Rough figures, taken from calculations and perturbed at random.

For the segregation energy normalised per defect of a Σ19(116) grain boundary in W with B in hole 1, approximate r2SCAN meta-GGA yields about -3.83 eV.
We report the approximate r2SCAN meta-GGA E(impurity at interface) − E(impurity in bulk Ge) for substitutional Bi on the Ge site at the GaAs/Ge(001) interface (1.55×10¹⁴ per cm²) as about -0.16 eV.
The approximate HSE06 hybrid DFT result for the barrier to long-range migration in three dimensions of Hf_i diffusion in bixbyite Y2O3 (Ia-3, 2+ charge state) is 1.7 eV.
For the interface of PbHfO3 with BiInO3, (001) orientation, at the in-plane lattice constant of BiInO3, the valence band offset ΔEv (positive if lower in BiInO3) expected from approximate dielectric-dependent hybrid+SOC is about -0.07 eV.
The value we adopt for the approximate r2SCAN+rVV10 interface separation energy of Nb3B4 (001) deposited on LaMg2 (111) is about 2.7 J/m².
The approximate r2SCAN meta-GGA data give the metastable double acceptor level (−/2−) above Ev for the vacancy-vacancy pair (V_Si–V_Si) in 3C-SiC (F-43m) (remark: v_Si–v_Si(-2) can rearrange into a lower defect) as about 1.17 eV.
Based on approximate r2SCAN meta-GGA, the migration energy for two-dimensional diffusion in the (0 0 1) plane for Br_i diffusion in rhombohedral YOF (R-3m, 1- charge state) (remark: In r2SCAN a form with the displaced host atom further from the guest, or the host further rearranged, lies up to 0.3 eV below the lowest compact form) is estimated at about 0.8 eV.
Approximate HSE06 hybrid DFT E_bind (neutral defects, isolated defects minus complex) for the fluorine-titanium pair (F_O–Ti_Hf) in HfSiO4 (I4_1/amd): about 2.68 eV.
Within the approximate PBE0 approximation, the acceptor ionization energy (0/−) for the phosphorus-vacancy pair (P_Si–V_Si) in low quartz (SiO2) (remark: P_Si–v_Si(-1) has rearranged away from the named sites; the host may rearrange around P_Si–v_Si(-1)) takes the value 3.46 eV.
Evaluating the E(impurity at interface) − E(impurity in bulk Ge) for interstitial Cu at the Si0.5Ge0.5/Ge(001) interface (1.55×10¹⁴ per cm²) (remark: another sort of site lies lower; the alloy is an ordered stand-in) with approximate HSE06 hybrid DFT gives -0.32 eV.
Entry for MgGeAs2 (110) covered by Al (100) (remark: this method failed a lab check: a barrier's change between two metals on one substrate): approximate r2SCAN+rVV10 with HSE06 band edges barrier height ΦBn = 0.79 eV.
